Estimates, from a fitted model

# ML-estimated thermal conductivity κ [W/m·K]; ML-estimated formation enthalpy [eV/atom]
Y2Te3 = 1.69 -1.6
Ba2SnP2 = 1.13 -1.0
Al2GeSe = 11.4 -0.47
Pb0.72Sr0.28F2 = 0.91 -2.9
Cu0.75Ag0.19Au0.01InTe2 = 1.85 -0.32
Ba3P0.98B1.02O2.76 = 1.74 -2.5
TlCo1.34Sn0.66S4 = 1.43 -0.48
SiAg2S3 = 0.274 -0.49
Sm3Au5O12 (space group Ia-3d) = 3.67 -1.6
SrSnN2 = 7.5 -0.57
Gd3PdAlS7 = 1.18 -1.8
Tm2Mg7Ge5 = 2.74 -0.51
Mn2HfC10Cl2O10 = 3.48 -1.1
MoRhAl = 19.5 -0.56
BaHf2Se2S3 = 1.20 -1.9
Tl3VO4 = 0.96 -1.6